Predictions of a model fitted to DFT for materials that may not exist (not simulated directly):

| formula | space group | system | functional | remark | result |
|---|---|---|---|---|---|
| FePS₄ | P-1, #2 | - | ML-r2SCAN+rVV10 | - | me* 7 m_e |
| a-In₁₆Ge₂₄As₇Te₅₃ | - | - | ML-r2SCAN+rVV10 | a learned potential made the glass | modulus of elasticity 27 GPa |
| film of monoclinic vanadium pentoxide (001) on ilmenite-type calcium stannate (0001) | - | - | ML-r2SCAN+rVV10 with HSE06 band edges | - | valence-band edge of V₂O₅ above that of CaSnO₃ -1.7 eV |
| In0.625Ga0.375As0.8125P0.1875/GaAs0.1875Sb0.8125 on GaAs(001) | - | - | ML-HSE06 + SOC | this method failed a lab check | valence-band edge of In₀.₆₂₅Ga₀.₃₇₅As₀.₈₁₂₅P₀.₁₈₇₅ above that of GaAs₀.₁₈₇₅Sb₀.₈₁₂₅ -0.8 eV |
| amorphous Sr39Al37Sb24 oxide | - | - | an ML model of a learned potential | - | mass per unit volume 4.0 g/cc |
| Y3In3Si4Ni2S14O7 | P21 | - | ML-r2SCAN+U | - | hole eff. mass 3 m_e |
| Sr₂V₂Se₇ | P-1, #2 | Sr vacancy (Vac_Sr) diffusion, ion charge: 2, path: the easiest | ML-HSE06 on a learned potential's paths | - | activation energy for migration 0.8 eV |
| Sb₂TeS₅ | Pmmn, #59 | - | ML-r2SCAN meta-GGA | without LO-TO splitting | highest-frequency Γ mode without LO–TO splitting 371 cm-1 |